A fitted model's guesses for materials that may not exist.

Q: What does ML-r2SCAN+rVV10 give for I-43d Sc4C3(100) on C2/m Al2O3(100) (remark: this method failed a lab check)?
A: The W_sep is 1.2 J m⁻².